Rough figures, taken from calculations and perturbed at random

Task: estimate the approximate HSE06 result for the F-B pair ($\mathrm{F_{i}}$–$\mathrm{B_{C}}$) in 4H-SiC.
Answer: binding energy E$_b$ ($\mathrm{B_{C}}^{+}$ + $\mathrm{F_{i}}^{+}$ ⇌ ($\mathrm{B_{C}}$–$\mathrm{F_{i}}$)$^{2+}$, > 0 is attractive) 2.06 eV

Task: estimate the approximate HSE06 result for C on As's site next to Si on Ga's site in zinc-blende GaAs [F-43m].
Answer: binding energy E$_b$ ($\mathrm{C_{As}}^{-}$ + $\mathrm{Si_{Ga}}^{+}$ ⇌ ($\mathrm{C_{As}}$–$\mathrm{Si_{Ga}}$)$^{0}$, > 0 is attractive) 0.34 eV